Estimated by a model fitted to DFT

formula  theory  remark  work of separation [J m⁻²]
Pm-3m MgPd(111) on an I4/mmm TiGa3(001) substrate  ML-estimated r2SCAN+rVV10  -  2.79
Fd-3m HfW2(100) on Fm-3m MgO(100)  ML-estimated r2SCAN+rVV10  this method failed a lab check: work of separation  1.22